# Estimates from a network trained on simulations for possibly hypothetical materials

At the ML-r2SCAN+rVV10 level, a-Ba-Ta-Hf-O (cation ratio Ba:Ta:Hf = 52:25:23) (remark: a learned potential made the glass) shows a Young's modulus of 58 GPa.
According to ML-r2SCAN+rVV10, Cu$_{68}$Mg$_{12}$C$_{10}$N$_{10}$ glass (at.%, mass density 2.343 g cm⁻³) (remark: a learned potential made the glass) has a Young's modulus of 111 GPa.
According to ML-r2SCAN+rVV10, amorphous Ta58Au42 oxide (remark: a learned potential made the glass) has a Young's modulus of 75 GPa.
According to ML-DFT-r2SCAN, amorphous N62P19Ga19 (remark: a learned potential made the glass; the modulus is about 15% above a fully relaxed glass's) has a Young's modulus of 130 GPa.
According to ML-r2SCAN+rVV10, (SiO$_{2}$)$_{0.889}$(Li$_{2}$O)$_{0.111}$ glass (remark: a learned potential made the glass) has a Young's modulus of 66 GPa.
According to ML-DFT-r2SCAN, amorphous Ni61Zr35Cu4 (remark: a learned potential made the glass; the modulus is about 15% above a fully relaxed glass's) has a Young's modulus of 101 GPa.
According to ML-r2SCAN+rVV10, amorphous Sc58Ta30Si12 oxide (remark: a learned potential made the glass) has a Young's modulus of 115 GPa.
According to ML-r2SCAN+rVV10, amorphous Sn49In38W13 oxide (remark: a learned potential made the glass) has a Young's modulus of 108 GPa.